Formula, Symmetry, Case, Functional, Valence band maximum below the vacuum level [eV]
MgYSiO4F (001) surface, "C2/c, monoclinic", from the bulk band edges, ML-HSE06 hybrid DFT, 7.88
Au2CdO4 (114) surface, "I4_1/a, tetragonal", from the bulk band edges, ML-HSE06 hybrid DFT, 7.63